# Output of a DFT surrogate (not calculations)

At the ML-r²SCAN+rVV10 and HSE06 level, CF$_3$CoIn$_3$O$_7$P$_2$ (No. 11) shows a low-frequency dielectric constant of 10.8.
At the ML-r²SCAN and HSE06 level, Pb$_4$Pd(SO$_4$)$_2$(OH)$_6$ (No. 2) shows a low-frequency dielectric constant of 16.0.
At the ML-r²SCAN+U, with HSE06's ε∞ level, Sr4ScMoO8 (P2/m) shows a low-frequency dielectric constant of 30.3.
According to ML-r²SCAN and r²SCAN+rVV10, Al2Te3 (I-42d) has a low-frequency dielectric constant of 9.2.
At the ML-r²SCAN and r²SCAN+rVV10 level, Ag$_2$GaAlS$_4$ (No. 121) shows a low-frequency dielectric constant of 8.1.
According to ML-r²SCAN and HSE06, Sc3LuS6 (R-3) has a low-frequency dielectric constant of 15.8.
According to ML-r²SCAN+U, with HSE06's ε∞, NaSc7Mn9Al7O32 (No. 160) has a low-frequency dielectric constant of 14.1.
According to ML-r2SCAN, YLu(PO$_4$)$_2$ (No. 7) has a low-frequency dielectric constant of 9.8.
At the ML-r²SCAN and r²SCAN+rVV10 level, CdAl$_3$SnAs$_5$ (No. 1) shows a low-frequency dielectric constant of 12.0.
According to ML-r2SCAN, FrBiF6 (R-3) has a low-frequency dielectric constant of 5.45.
At the ML-r²SCAN and r²SCAN+rVV10 level, CsKCa$_2$Bi$_2$ (No. 12) shows a low-frequency dielectric constant of 11.0.
At the ML-PBE0 level, ThO$_2$ (No. 29) shows a low-frequency dielectric constant of 23.2.
At the ML-HSE06 level, Ba$_6$Ge$_3$Bi$_6$I$_2$O$_{20}$ (No. 62) shows a low-frequency dielectric constant of 18.9.
According to ML-r²SCAN+U and HSE06, RaFe$_2$(P$_2$O$_7$)$_2$ (No. 15) has a low-frequency dielectric constant of 9.4.
At the ML-r2SCAN level, Hf3TlCu11O17 (P-1) shows a low-frequency dielectric constant of 17.8.
According to ML-r²SCAN and r²SCAN+rVV10, Pb$_3$SI$_3$Br (No. 11) has a low-frequency dielectric constant of 24.1.